# Values estimated by a neural network for materials that may not exist

1. amorphous Na45Se55 (at.%): ML-r2SCAN+rVV10 (remark: a learned potential made the glass) elastic modulus 23 GPa
2. amorphous Hf87Ta13 oxynitride with 50% N: ML-r2SCAN+rVV10 (remark: a learned potential made the glass) elastic modulus 166 GPa
3. amorphous (WO3)0.38(TeO2)0.34(ZrO2)0.28: ML-r2SCAN+rVV10 (remark: a learned potential made the glass) elastic modulus 52 GPa
4. amorphous Ge10Si14Sb57S19 (at.%): ML-r2SCAN+rVV10 (remark: a learned potential made the glass) elastic modulus 31 GPa